Estimated by a model fitted to DFT

| Formula | Case | Method | Result |
|---|---|---|---|
| ferroelectric orthorhombic HfO<sub>2</sub> | fluorine at the oxygen position next to indium at the hafnium position | surrogate HSE | complex binding energy (positive means attraction) for F<sub>O</sub>[+1] + In<sub>Hf</sub>[−1] -> (F<sub>O</sub>–In<sub>Hf</sub>)[0] 0.48 eV |
| 4H-SiC | chlorine at the carbon position next to nitrogen at the carbon position | ML-estimated HSE | complex binding energy (positive means attraction) for Cl<sub>C</sub>[+3] + N<sub>C</sub>[+1] -> (Cl<sub>C</sub>–N<sub>C</sub>)[+4] -1.28 eV |